Values estimated by a neural network for real and hypothetical materials

NiSn2 in Cmce, Sn and Ni on each other's sites, charge: 0
functional: ML-DFT (r2SCAN)
formation energy of a close antisite pair: 2.11 eV

monoclinic Ba3Pd4Al7 in C2/m, monoclinic, one aluminum and one barium atom with their lattice sites swapped, charge: 0
functional: ML-DFT (r2SCAN)
formation energy of a close antisite pair: 1.82 eV